Neural-network predictions for materials that may not exist.

When Sc<sub>Zr</sub> in ZrSiO<sub>4</sub> (I4<sub>1</sub>/amd) is calculated with ML-r2SCAN with HSE06 band edges (remark: further charges may be stable), the transition level ε(0/-) measured from the VBM is 0.82 eV.

We ran ML-DFT-r2SCAN on Y6Zr3Mn3Te2C6 (R-3m) and found that its room-temperature resistivity is 91 micro-ohm cm.

We ran ML-DFT-r2SCAN on Ti<sub>2</sub>Ga<sub>3</sub>/AlGaN<sub>2</sub> (000-1) and found that its γ<sub>int</sub> is 0.52 J/m^2.

When tetragonal TiAl<sub>3</sub> (112) on a tetragonal Ga<sub>2</sub>AsP (100) [zincblende (110)] substrate is calculated with ML-r2SCAN+rVV10 with HSE06 band edges (remark: this method failed a lab check), the n-type Schottky barrier height is 0.94 eV.

We ran ML-DFT-r2SCAN on Na<sub>2</sub>VO<sub>2</sub>(TaO<sub>4</sub>) (P2<sub>1</sub>/c) and found that its valence-band hole effective mass is 4.8 m0.

When Na2Pb2US6 (C2/m, #12) is calculated with ML-r2SCAN+rVV10, the estimated band-gap energy is 1.03 eV.

We ran ML-DFT-r2SCAN on the (115) face of Pd<sub>4</sub>Pt<sub>5</sub>Zn (P4/mmm) and found that its E<sub>surf</sub> is 1.64 J/m^2.

When KRb2Sc3Si3O12 (C2/m, #12) (at a temperature of 300 K) is calculated with ML-DFT-r2SCAN, the phonon thermal conductivity of the isotopically pure crystal is 4.1 W m-1 K-1.

When Sr<sub>2</sub>Al<sub>6</sub>CoCu (Pm-3m) is calculated with ML-DFT-r2SCAN, the B<sub>0</sub> is 71 GPa.

We ran ML-DFT-PBEsol on Ag<sub>5</sub>Te<sub>4</sub> (Pmm2) and found that its estimated band-gap energy is 0.00 eV.

When v<sub>Sr</sub> migration in SrSnO<sub>3</sub> (Pm-3m) (ion charge: 2, path: the easiest) is calculated with ML-HSE06 on a learned potential's paths, the migration energy is 3.52 eV.

We ran ML-DFT-r2SCAN on Ga6Sn9At7S14 (Pmn21) and found that its r2SCAN electronic dielectric constant is 8.5.